Estimated by a model fitted to DFT

monoclinic ZrO2 [P21/c], Cl on O's site next to S on O's site
functional: ML-HSE06
binding energy of the complex for Cl_O^{1+} + S_O^{6+} → (Cl_O-S_O)^{7+} (positive means attraction): -0.27 eV

rhombohedral YOF [R-3m], diffusion of interstitial antimony, charge state +1
functional: estimated r2SCAN
migration barrier: 1.43 eV

β-Ga2O3 [C2/m], diffusion of interstitial cobalt, charge state 0
functional: estimated HSE06
migration barrier: 0.09 eV

3C-SiC [F-43m], Bi on C's site next to N on C's site
functional: ML-HSE06
binding energy of the complex for neutral pair from neutral constituents (positive means attraction): 0.44 eV

Si, pair made of substitutional sulfur and the copper interstitial (S_Si–Cu_i)
functional: estimated HSE06
binding energy of the complex for S_Si^{0} + Cu_i^{0} → (S_Si-Cu_i)^{0} (positive means attraction): 1.14 eV

tetragonal SrTiO3, pair made of a tantalum-for-strontium substitution and a titanium vacancy defect (Ta_Sr–v_Ti)
functional: ML-predicted HSE06
binding energy of the complex for Ta_Sr^{1+} + v_Ti^{4-} → (Ta_Sr-v_Ti)^{3-} (positive means attraction): 0.38 eV

AlN, pair made of a lutetium-for-aluminum substitution and the oxygen interstitial (Lu_Al–O_i)
functional: estimated HSE06
binding energy of the complex for Lu_Al^{0} + O_i^{0} → (Lu_Al-O_i)^{0} (positive means attraction): 0.61 eV

theta-Al2O3, pair made of a boron-for-aluminum substitution and a nitrogen-for-oxygen substitution (B_Al–N_O)
functional: ML-HSE06
remark: shallow levels aren't counted
transition level ε(3+/1+) measured down from the CBM: 5.52 eV

C [Fd-3m], S on C's site next to interstitial F
functional: surrogate HSE06
binding energy of the complex for S_C^{2+} + F_i^{1-} → (S_C-F_i)^{1+} (positive means attraction): 2.75 eV

hafnon (HfSiO4), pair made of an arsenic-for-oxygen substitution and the iron interstitial (As_O–Fe_i)
functional: surrogate HSE06
binding energy of the complex for Fermi energy at the conduction band edge (positive means attraction): 0.15 eV

A-La2O3, pair made of a chlorine-for-oxygen substitution and a phosphorus-for-oxygen substitution (Cl_O–P_O)
functional: ML-HSE06
remark: shallow levels aren't counted
transition level ε(4+/2+) measured from the VBM: 2.29 eV

GaN, pair made of a nitrogen-on-gallium antisite defect and the lithium interstitial (N_Ga–Li_i)
functional: ML-predicted HSE06
remark: shallow levels aren't counted
transition level ε(1+/0) measured from the VBM: 1.92 eV